Properties predicted by machine learning (not simulated directly):

With ML-DFT-r2SCAN, we obtain for NbIr3/InAlAs2(110) an interface energy of 1.20 J/m^2. Calculations on ScNi on BP(001) with ML-DFT-r2SCAN yield an interface energy of 0.09 J/m^2. Calculations on TaGe2/InAlAs2(110) with ML-DFT-r2SCAN yield an interface energy of 1.19 J/m^2. With ML-DFT-r2SCAN, we obtain for Mg5Ga2/AlN(10-10) an interface energy of 1.63 J/m^2. Calculations on Nb3Ge/Cd2SeTe(001) with ML-DFT-r2SCAN yield an interface energy of 0.47 J/m^2. With ML-DFT-r2SCAN, we obtain for RhGa/ZnO(10-10) an interface energy of 1.32 J/m^2. Calculations on Sc5Si3/β-Ga2O3(100) with ML-DFT-r2SCAN yield an interface energy of -3.91 J/m^2. Calculations on Y3Si5/AlN(10-10) with ML-DFT-r2SCAN yield an interface energy of 1.46 J/m^2.